Approximate values from a learned model for materials that may not exist (not first-principles results).

amorphous Al$_{2}$O$_{3}$–B$_{2}$O$_{3}$ (88 mol% Al$_{2}$O$_{3}$, 12 mol% B$_{2}$O$_{3}$) was studied in ML-r²SCAN with HSE06's shift (remark: a learned potential made the glass; this method failed a lab check), where its estimated Tauc gap equals 5.76 eV. Within ML-r²SCAN+rVV10, amorphous Al$_{2}$O$_{3}$–ZrO$_{2}$–Nb$_{2}$O$_{5}$ (54.6 mol% Al$_{2}$O$_{3}$, 31.9 mol% ZrO$_{2}$, 13.4 mol% Nb$_{2}$O$_{5}$) (remark: a learned potential made the glass) is found to have a formation energy of -3.24 eV/atom. Y2TeO6 [P-31m] was studied in ML-r²SCAN, where its electronic permittivity by r2SCAN equals 3.78. Within ML-r²SCAN, Zr2GaCS3 [P-6m2] is found to have a bulk modulus of 43.6 GPa.